Estimates, from a fitted model

ML-estimated phonon thermal conductivity [W m⁻¹ K⁻¹]:
Be3Sb1.5Bi0.49Se0.0001Te0.0099 is 5.01
ZnSbTe is 2.10
Sr3Zn8Sn6Bi6Sb6 is 0.82
GeH6C2O is 2.82
V3FeCe0.91Se11.97 is 1.69
Cs2Sn0.99Ge0.01Au2S4 is 0.69
CuIn0.68Al0.32Te2 is 3.75
Sr0.98Cr0.02Se is 7.5
Ni0.0522V0.8178CoSb is 3.83
CoP1.87As1.13 is 24.4
Mg3.24Yb0.25Y0.01Sb2 is 1.02
tetragonal Cu2HgBaTe4 (I-42m) is 0.62
Mg2Ni3S2 is 3.71
PrAuNi is 2.64
Nb3.36Sb0.64 is 7.8
EuMg2As2 is 4.92
LaTe3Si is 1.08
cubic Nb0.731Fe0.129CoSb (F-43m) is 3.31
Pt0.99Rh0.01As2 is 19.0
VGeTe3 is 2.04
Gd11H12Se is 4.75
Ca3.7Lu0.3Bi3 is 1.00
RbSn6Sb3Se8S3 is 0.59
Ba5Ga2Sb6 is 0.78